Mg_Al in ordered In0.75Al0.25P (P-43m) was studied in ML-HSE (remark: further charges may be stable), where its transition level below conduction band (0/-1) equals 1.93 eV.
Within ML-r2SCAN with HSE06 band edges, Y on Ga's site in Sr2GaNbO6 (I4/m) (remark: further charges may be stable) is found to have a transition level below conduction band (0/-1) of 0.30 eV.
Nb_Ge in Ba6GeNb4O18 (R-3m) was studied in ML-DD-RSH-CAM (remark: further charges may be stable), where its transition level below conduction band (0/-1) equals 0.93 eV.
Pb on Bi's site in Bi2TeS2 (R3m) was studied in ML-HSE (remark: further charges may be stable), where its transition level below conduction band (0/-1) equals 1.13 eV.
N on Bi's site in BiFeN2 (Pmc21) was studied in ML-r2SCAN with HSE06 band edges (remark: further charges may be stable), where its transition level below conduction band (0/-1) equals 0.48 eV.
Within ML-r2SCAN with HSE06 band edges, a vanadium atom occupying an Y lattice site in SrYF5 (C2/c) (remark: further charges may be stable) is found to have a transition level below conduction band (0/-1) of 3.49 eV.
Ga on Sn's site in Cu6SnWS8 (F-43m) was studied in ML-r2SCAN with HSE06 band edges (remark: further charges may be stable), where its transition level below conduction band (0/-1) equals 1.50 eV.
Within ML-HSE, H_i in KSrCaYTe4 (P2/m) (remark: further charges may be stable) is found to have a transition level below conduction band (0/-1) of 0.94 eV.
Al_Si in Si3N4 (Fd-3m) was studied in ML-r2SCAN with HSE06 band edges (remark: further charges may be stable), where its transition level below conduction band (0/-1) equals 4.48 eV.
Within ML-HSE, Si_Sb in Ga4GeSb2Te (I-42m) (remark: further charges may be stable) is found to have a transition level below conduction band (0/-1) of 0.90 eV.
Within ML-r2SCAN+rVV10 with HSE06 band edges, N_S in ordered GeTe0.5S0.5 (Pm) (remark: further charges may be stable) is found to have a transition level below conduction band (0/-1) of 0.26 eV.
Within ML-r2SCAN with HSE06 band edges, Si_P in SrP3 (C2/m) (remark: further charges may be stable) is found to have a transition level below conduction band (0/-1) of 0.78 eV.
Within ML-HSE, V_Tl in TlPO2 (R-3m) (remark: further charges may be stable) is found to have a transition level below conduction band (0/-1) of 2.79 eV.
Within ML-HSE, Ge_As in BeSnAs2 (I-42d) (remark: further charges may be stable) is found to have a transition level below conduction band (0/-1) of 1.09 eV.
Ag_Ca in CaAgLaS3 (P2_1/m) was studied in ML-r2SCAN with HSE06 band edges (remark: further charges may be stable), where its transition level below conduction band (0/-1) equals 1.74 eV.
Within ML-HSE, F_O in M-HoTaO4 (remark: further charges may be stable; 4f levels left out) is found to have a transition level below conduction band (0/-1) of 0.66 eV.